ML estimates for known or invented materials (not first-principles results):

With ML-r2SCAN+rVV10 with HSE06 band edges, we obtain for lead(001)/Ca-terminated orthorhombic perovskite-structured calcium stannate (010) an n-type SBH of 0.77 eV.
Calculations on Sn3Ir2Se3 in R-3, No. 148 with ML-r2SCANh yield an estimated E_gap of 1.30 eV.